Machine-learning estimates, not calculations

When a single O vacancy adjacent to Ga on the Zr sublattice in zircon, ZrSiO4 is calculated with ML-HSE06, the fixed-charge binding energy for Ga_Zr(-1) + v_O(0) → Ga_Zr–v_O(-1) is 1.04 eV.
When a complex of one Te atom in place of a host Si atom and Cl substituting for C at nearest-neighbour separation in 4H-SiC is calculated with ML-HSE06 (remark: shallow levels aren't counted), the ε(+3/+2) above the valence band maximum is 1.46 eV.